## In₀.₅₆₂₅Al₀.₄₃₇₅P/GaP heterojunction, strained to AlP (001)
ML-HSE06 + spin-orbit coupling results
estimated energy gap of the second layer: 2.16 eV

## Al0.1875Ga0.8125As/AlP on In0.375Al0.625As(001)
ML-HSE06 + spin-orbit coupling results
estimated energy gap of the second layer: 1.52 eV

## Hg₀.₅Zn₀.₅S/In₀.₄₃₇₅Al₀.₅₆₂₅As heterojunction, strained to GaAs (001)
ML-HSE06 + spin-orbit coupling results
estimated energy gap of the second layer: 1.62 eV

## Al₀.₅Ga₀.₅As₀.₇₅Sb₀.₂₅/AlAs₀.₂₅Sb₀.₇₅ heterojunction, strained to In₀.₆₂₅Ga₀.₃₇₅Sb (001)
ML-HSE06 + spin-orbit coupling results
estimated energy gap of the second layer: 0.81 eV

## In₀.₄₃₇₅Ga₀.₅₆₂₅As/Hg₀.₁₈₇₅Zn₀.₃₇₅Mg₀.₄₃₇₅S heterojunction, strained to GaAs (110)
ML-HSE06 + spin-orbit coupling results
estimated energy gap of the second layer: 2.82 eV

## Al₀.₃₇₅Ga₀.₆₂₅As₀.₀₆₂₅P₀.₉₃₇₅/GaP heterojunction, strained to GaAs (001)
ML-HSE06 + spin-orbit coupling results
estimated energy gap of the second layer: 1.51 eV

## ZnSe/In0.0625Al0.9375P on GaAs(001)
ML-HSE06 + spin-orbit coupling results
estimated energy gap of the second layer: 1.95 eV

## In₀.₂₅Al₀.₇₅P/ZnSe heterojunction, strained to AlP (001)
ML-HSE06 + spin-orbit coupling results
estimated energy gap of the second layer: 2.29 eV

## In₀.₄₃₇₅Al₀.₅Ga₀.₀₆₂₅P/AlAs₀.₃₁₂₅P₀.₅Sb₀.₁₈₇₅ heterojunction, strained to GaAs (110)
ML-HSE06 + spin-orbit coupling results
estimated energy gap of the second layer: 1.64 eV

## Al₀.₅₆₂₅Ga₀.₄₃₇₅As/In₀.₁₂₅Al₀.₃₁₂₅Ga₀.₅₆₂₅As₀.₆₂₅P₀.₃₇₅ heterojunction, strained to GaAs (001)
ML-HSE06 + spin-orbit coupling results
estimated energy gap of the second layer: 1.94 eV

## Zn₀.₃₇₅Mg₀.₆₂₅Te/Cd₀.₃₁₂₅Mg₀.₆₈₇₅S₀.₁₈₇₅Te₀.₈₁₂₅ heterojunction, strained to Cd₀.₃₁₂₅Mg₀.₆₈₇₅S₀.₁₈₇₅Te₀.₈₁₂₅ (001)
ML-HSE06 + spin-orbit coupling results
estimated energy gap of the second layer: 2.22 eV

## In₀.₂₅Al₀.₁₈₇₅Ga₀.₅₆₂₅As/In₀.₇₅Al₀.₂₅As₀.₉₃₇₅Sb₀.₀₆₂₅ heterojunction, strained to In₀.₃₇₅Al₀.₆₂₅As (001)
ML-HSE06 + spin-orbit coupling results
estimated energy gap of the second layer: 0.78 eV